Machine-learning estimates, not calculations

{"formula": "ZrTe(10-11) deposited on ScPtSb(110)", "xc": "surrogate r²SCAN+rVV10", "remark": "this method failed a lab check: work of separation", "work of interfacial separation [J/m2]": 1.93}
{"formula": "LiO(10-10) deposited on BaMg2As2(0001)", "xc": "surrogate r²SCAN+rVV10", "work of interfacial separation [J/m2]": 0.8}
{"formula": "film of Pd(111) on LaPO4(010) (monazite type)", "xc": "surrogate r²SCAN+rVV10", "remark": "this method failed a lab check: a work of adhesion's change between two substrates", "work of separation (WoS) [J/m2]": 0.73}
{"formula": "Mg(0001) deposited on NbTe2(20-1)", "xc": "surrogate r²SCAN+rVV10", "work of interfacial separation [J/m2]": 0.79}
{"formula": "SrCN2(01-12) deposited on Bi2SiO5(110)", "xc": "surrogate r²SCAN+rVV10", "work of interfacial separation [J/m2]": 1.15}
{"formula": "P42/nmc ZrO2(101) on Pnma BaCO3(001)", "xc": "surrogate r²SCAN+rVV10", "work of interfacial separation [J/m2]": 0.41}
{"formula": "film of Pt3Sn(111) on ZnWO4(010) (wolframite type)", "xc": "surrogate r²SCAN+rVV10", "remark": "this method failed a lab check: a work of adhesion's change between two substrates", "work of separation (WoS) [J/m2]": 0.74}
{"formula": "I4/mmm TiAl3(001) on Cmme Pb2OClF(010)", "xc": "surrogate r²SCAN+rVV10", "remark": "this method failed a lab check: work of separation", "work of interfacial separation [J/m2]": 0.69}